Learned estimates of DFT results for possibly hypothetical materials.

ML-r²SCAN run on YV2Ge5O13 (C2/m), (1 1 -1) surface finished: IP = 4.82 eV
ML-r2SCAN with HSE06 band edges run on ordered Ba0.75Sr0.25PbSe3 (P2/m), Al on the Pb site (remark: further charges may be stable) finished: acceptor ionization energy (0/-1) = 0.51 eV
ML-r2SCAN+U+rVV10 run on MgV3I8 (C2/m) finished: average electron effective mass = 2.45 m0
ML-r²SCAN run on NaZn2(SeO3)2(OH) (Pnma) finished: effective mass of a hole (m*_h) = 4.5 m0
ML-r2SCANh run on ordered BaSc2Si0.5Sn0.5S6 (I-4) finished: clamped-ion dielectric permittivity ε(∞) = 5.69
ML-r2SCAN+U run on Dy2MgMnO6 (P21/c), (0 0 1) surface finished: surface energy per unit area = 1.78 J/m²
ML-r²SCAN run on Fe3Ru3Ge2Si (P31m) finished: plasma energy ħω_p = 3.52 eV
ML-r²SCAN run on melt-quenched amorphous Sn20.5In10.1Ga5.4O64.1 (remark: a learned potential made the glass) finished: static dielectric constant ε_0 = 14.7
ML-r²SCAN run on GaMo4P8 (F-43m) (remark: without LO-TO splitting) finished: highest-frequency Γ mode without LO–TO splitting = 450 1/cm
ML-r2SCAN+rVV10 run on melt-quenched amorphous AsSbSe (atomic ratio As:Sb:Se = 40:22:38) (remark: a learned potential made the glass) finished: formation energy per atom = -0.02 eV/atom
ML-r2SCAN+rVV10 with HSE06 band edges run on CaO2 (001) [I4/mmm]/BaMg2Bi2 (0001) [P-3m1] heterojunction finished: VBO (CaO2 − BaMg2Bi2) = -2.94 eV
ML-r2SCAN+rVV10 run on amorphous Nb70Te14Si11B5 oxide (remark: a learned potential made the glass) finished: modulus of elasticity = 62 GPa
ML-r²SCAN run on CuFe5N4 (P-4m2) finished: modulus of rigidity (G) = 54 GPa
ML-r2SCAN+rVV10 run on Ba9Ca3Se8O4 (Fm-3m), at 300 K finished: κ_L (isotopically pure) = 1.59 W m-1 K-1
ML-r2SCAN+rVV10 run on K2NaBr7 (I4/mmm) finished: heat of formation = -1.09 eV/atom
ML-r²SCAN run on U6GaGe (P-6m2) finished: heat of formation = -0.16 eV/atom